# Output of a DFT surrogate for materials that may not exist (not simulated directly)

monoclinic Ca3Cu6MoO21Si3Zn4 (space group P2, No. 3) by ML-r2SCAN, quasi-harmonic to first order → mean linear thermal expansion at 300 K by r2SCAN 7.7 10⁻⁶/K
orthorhombic BeCaSe2 (space group Pna2_1, No. 33) by ML-r2SCAN+rVV10, quasi-harmonic to first order → mean linear thermal expansion at 300 K by r2SCAN 9.3 10⁻⁶/K
monoclinic BiO4Sb (space group C2/c, No. 15) by ML-r2SCAN → mean linear thermal expansion at 300 K 7.7 ppm/K
rhombohedral GeRe3 (space group R-3c, No. 167) by ML-r2SCAN, quasi-harmonic to first order → mean linear thermal expansion at 300 K by r2SCAN 6.9 10⁻⁶/K
hexagonal Au2SbTl (space group P-62c, No. 190) by ML-r2SCAN, quasi-harmonic to first order → mean linear thermal expansion at 300 K by r2SCAN 21.6 10⁻⁶/K
Sr2Zn3InGa4 (space group P-4m2) by ML-r2SCAN, quasi-harmonic to first order → mean linear thermal expansion at 300 K by r2SCAN 18.2 10⁻⁶/K
Zn3TeO6 (space group P21/c) by ML-r2SCAN → mean linear thermal expansion at 300 K 9.4 ppm/K
trigonal Al4Si4Zr (space group P-3m1, No. 164) by ML-r2SCAN, quasi-harmonic to first order → mean linear thermal expansion at 300 K by r2SCAN 8.1 10⁻⁶/K
cubic Mg2MnV (space group Fm-3m, No. 225) by ML-r2SCAN, quasi-harmonic to first order → mean linear thermal expansion at 300 K by r2SCAN 17.2 10⁻⁶/K
tetragonal ordered GaSb0.5P0.5 (space group I-42d, No. 122) by ML-r2SCAN, quasi-harmonic to first order → mean linear thermal expansion at 300 K by r2SCAN 6.6 10⁻⁶/K
tetragonal BeN2O6 (space group I-42d, No. 122) by ML-r2SCAN → mean linear thermal expansion at 300 K 24.6 ppm/K